In place of calculations or measurements, all entries below give a machine-learned model's estimate of what the named method would yield. Some random noise has been added.

Here the pair binding energy (neutral defects, energy released on pairing) for a Cu interstitial defect paired with interstitial O (Cuᵢ–Oᵢ) in hexagonal La₂O₃ (P3̄m1, no. 164) is given by estimated HSE06 as about 3.4 eV.
Going by estimated HSE06, the complex binding energy (positive = bound) for neutral pair from neutral constituents for the Si_O-Y_Sc associate in cubic Sc2O3 (Ia-3) should be -0.3 eV.
In estimated HSE06, the pairing energy (positive if bound) for neutral defects associated with interstitial Na paired with O at the Ge position in zincblende SiGe (F-43m, modeled as an ordered alloy) is 1.3 eV.
Our estimated r²SCAN estimate of the relaxed work of adhesion for Pd (001)/rutile-structured IrO₂ (110) with 0.62 ML of H between film and substrate (remark: not checked against measurements) is 1.0 J m⁻².
Estimated r2SCAN+rVV10 | the Au (111)/Ti-terminated 211 MAX-structured Ti₂SC (0001) interface with F at 0.44 monolayer coverage (remark: this method has passed no lab check, and failed one on pairs that react) | relaxed separation work | about 1.4 J m⁻²
As for an extra Zr atom between lattice sites at the interface that Si (110) forms with LaSn₃ (remark: an idealized interface), the dopant segregation energy (positive if the dopant prefers the semiconductor interior to every interface site) with estimated r²SCAN comes out at about -2.3 eV.
As for an interstitial Pt atom complexed with an interstitial Cu atom in diamond cubic Si (Fd-3m, #227), the binding energy (positive if they attract) (between neutral defects) with estimated HSE06 comes out at about 0.7 eV.
Applied to Ag at an interstitial site attached to a dopant-vacancy complex of composition Be4V in germanium (Ge), estimated HSE06 gives the trapping energy (energy released when the neutral cluster binds one more neutral interstitial) as 2.99 eV.
Next is a vacancy with one In on neighbouring lattice sites in diamond cubic Si (Fd-3m) after capturing interstitial Na, where estimated HSE06 puts the trapping energy (energy released when the neutral cluster binds one more neutral interstitial) at 2.0 eV.
Our estimated HSE06 estimate of the binding energy (neutral defects, isolated defects minus complex) for interstitial Al next to interstitial H in hexagonal La2O3 (P-3m1) is about 1.9 eV.
Estimated HSE06 | W on Ga's site next to interstitial Ta in wurtzite GaN (P63mc) | binding energy Eb for neutral defects (positive = bound) | 0.8 eV
The short answer is that the estimated r²SCAN minimum segregation energy (interface minus semiconductor interior, at the most favourable site) for the W_i defect at the interface of MgGa₂ (relaxed from COD 1523559) on Si (111) (remark: an idealized interface) is about -1.99 eV.
